Neural-network predictions for materials that may not exist (not simulated directly)

We ran ML-HSE06 on a Zr dopant on an Ac site in AcCuTeO6 (P312) (remark: further charges may be stable) and found that its (+1/0) donor level above the valence band is 1.89 eV.